Approximate values from a learned model.

R-3c AlF3(01-12) on R-3 In6WO12(11-20) by ML-r2SCAN+rVV10 with HSE06 band edges -> valence offset (film less substrate) -4.79 eV
Gd3NbO7(100) (Cmcm)/Cu3NbSe4(110) (P-43m) heterostructure by ML-r2SCAN+rVV10 with HSE06 band edges (remark: 4f levels left out) -> valence offset (film less substrate) -1.97 eV